# A fitted model's guesses for known or invented materials (not first-principles results)

At the ML-r2SCAN+rVV10 with HSE06 band edges level, monolayer SnS2 on NbSe2 (remark: this method failed a lab check) shows an electron Schottky barrier of 0.76 eV.
At the ML-r2SCAN+rVV10 level, Sr2ZnSb2 in P21/c (remark: without LO-TO splitting) shows a maximum zone-center phonon frequency (no LO-TO splitting) of 195 cm^-1.
At the ML-r2SCAN with HSE06's shift level, amorphous titanium phosphorus magnesium oxide (Ti$_{0.8}$P$_{0.11}$Mg$_{0.09}$O$_{1.965}$) (remark: a learned potential made the glass; this method failed a lab check) shows a predicted Tauc band gap of 4.09 eV.
At the ML-r²SCAN level, a (110)-oriented surface of RuNb in #129 shows an E$_{surf}$ of 2.17 J/m^2.
According to ML-HSE06, MoPb$_{3}$Te$_{2}$Se$_{2}$S$_{4}$ in #156 has a predicted band gap E$_{g}$ of 0.00 eV.
At the ML-HSE06 + SOC level, the InN/In$_{0.0625}$Ga$_{0.9375}$As$_{0.125}$Sb$_{0.875}$ interface, (001) orientation, at the in-plane lattice constant of InP (remark: this method failed a lab check) shows a valence band step from In$_{0.0625}$Ga$_{0.9375}$As$_{0.125}$Sb$_{0.875}$ to InN of -0.78 eV.
According to ML-r²SCAN, a neutral cobalt monovacancy in Ru$_{5}$Co$_{3}$Nb$_{10}$Sc$_{2}$ in #1 (Co-rich chemical potentials) has a defect formation energy of 1.62 eV.
At the ML-r²SCAN level, CuGe$_{8}$Se$_{8}$ in #160 shows a plasma frequency ω$_{p}$ of 2.29 eV.